Approximate values: calculated results with some random noise added.

Approximate dielectric-dependent hybrid with spin–orbit coupling puts the CBO (β-Al0.25In0.25Ga1.5O3 relative to β-Al0.5In0.5GaO3) for the β-Al0.5In0.5GaO3/β-Al0.25In0.25Ga1.5O3 heterojunction (substrate: β-Ga2O3(010)) at 0.48 eV.
In this work, the grain boundary segregation energy per defect for a (10-11) grain boundary in Ru with O for its roomy atom at the approximate r²SCAN (Ansatz, relaxing) level is about -0.76 eV.
As for substitutional Sb on the As or P site at the In0.5Ga0.5As/InP(001) heterointerface (incorporated dose: 0.72x10^14 at/cm2), the interfacial segregation energy relative to bulk InP with approximate DFT (r2SCAN) comes out at about 0.01 eV.
When Vac_Ta-mediated Zr_Ta diffusion in bcc elemental tantalum (Im-3m, cubic) is treated with approximate DFT (r2SCAN), the impurity-vacancy binding energy (positive for attraction) is 0.5 eV.
The migration energy (Em) parallel to [0 0 1] that approximate DFT (r2SCAN) assigns to Pd_i migration in rutile germanium(IV) oxide (P42/mnm, tetragonal, neutral charge state) is about 0.2 eV.
The entry for substitutional Te on the As or P site at the In0.5Al0.5As/InP(001) heterointerface (incorporated dose: 1.43x10^14 at/cm2) records the approximate hybrid DFT (HSE06) interfacial segregation energy relative to bulk In0.5Al0.5As as about -0.11 eV.
At the approximate hybrid DFT (HSE06) level, the binding energy for neutral pair from neutral constituents (energy cost of separating the pair) for a pair made of a substitutional Mg impurity at the Al site and an Al vacancy defect (MgAl–VAl) in theta-aluminum(III) oxide (remark: Mg_Al–v_Al can rearrange into a lower defect) is about -0.33 eV.
The binding energy for neutral pair from neutral constituents (energy cost of separating the pair) for Ga on Sn's site next to N on O's site in α-SnO (P4/nmm), according to approximate hybrid DFT (HSE06), is 0.05 eV.
The table lists the approximate DFT (r2SCAN) upper limit on E_mig for 3D diffusion for As migration by the interstitial mechanism in InGaZnO4 (P2/m, ordered crystalline, charge +3) as about 3.14 eV.
Note on rhodium containing dissolved aluminum at 500 kelvin: ΔG_seg at grain boundaries with approximate DFT (r2SCAN) is -0.10 eV.
For a system consisting of monolayer SnSe contacted by Pt (111) (remark: the sheet didn't stay whole), the approximate r²SCAN+rVV10 unrelaxed separation energy per unit area is about 1.55 J m⁻².
Going by approximate r²SCAN with HSE06 band edges, the Schottky barrier to the conduction band for a RuGa contact on Si (100) (remark: this method failed its lab check) should be about 0.53 eV.
If you need the energy change on moving the impurity from bulk silicon to the interface for Sn_Ge or Sn_Si at the Si0.75Ge0.25/Si(001) interface (incorporated dose: 1.69x10^14 at/cm2) (remark: the alloy is an ordered stand-in), approximate DFT (r2SCAN) gives -0.06 eV.
System: P for Ge in the film (site 7, with 8 Ti and 1 Si as neighbours) at a contact of amorphous Ti0.62(Si,Ge)0.38 on Si0.5Ge0.5, sample 1; functional: approximate HSE06 with spin–orbit coupling; change in n-type Schottky barrier height: -0.04 eV.
The work of interfacial separation per unit area obtained with approximate r²SCAN+rVV10 for Ni(111) on Al2SiO5(101) (andalusite structure) (remark: this method failed a lab check: a work of adhesion's change between two substrates) is about 0.7 J m⁻².
For reference, the approximate PBE0 (4+/2+) level relative to the valence band maximum for a pair made of a substitutional S impurity at the O site and a substitutional Zr impurity at the Hf site (SO–ZrHf) in monoclinic hafnium(IV) oxide (P21/c, monoclinic) is 1.8 eV.
The migration energy (Em) parallel to [0 0 1] for Ag_i migration in α-quartz germanium(IV) oxide (P3121, trigonal, 1+ charge state), according to approximate hybrid DFT (HSE06), is 0.0 eV.
